{"compound": "MgIn2TeSe6", "space_group": "C2/c", "method": "ML-r²SCAN shifted to the HSE06 gap", "direct optical absorption coefficient α at λ = 589 nm [per μm]": 14}
{"compound": "C20H10Br2N2", "space_group": "C2/c, #15", "method": "ML-r²SCAN + SOC", "CB spin-splitting coefficient α [eV Å]": 0.000}
{"compound": "Cl6 Cs1 Li1 Pb2", "space_group": "P1, #1", "method": "ML-r²SCAN shifted to the HSE06 gap + SOC", "direct optical absorption onset E_onset at 10 μm⁻¹ [eV]": 3.6}
{"compound": "Cr1 Pt4 Zn3", "space_group": "I4/mmm, #139", "method": "ML-DFT-r2SCAN", "imaginary part of the dielectric function at 633 nm": 26}
{"compound": "La1 O3 Sm1", "space_group": "R3c, #161", "method": "ML-DFT-r2SCAN", "polaronic electron mass [m_e]": 1.0}
{"compound": "PdGaSn", "space_group": "P4/nmm", "method": "ML-DFT-r2SCAN", "localized surface plasmon resonance quality factor −ε_1/ε_2 at 633 nm": 0.3}
{"compound": "Ba2Y2Mg2AgAu", "space_group": "P-1", "method": "ML-DFT-r2SCAN", "intensity reflection coefficient at 633 nm [%]": 56}
{"compound": "Ba4O3", "space_group": "R-3m", "method": "ML-DFT-r2SCAN", "cohesive energy [eV atom⁻¹]": 4.8}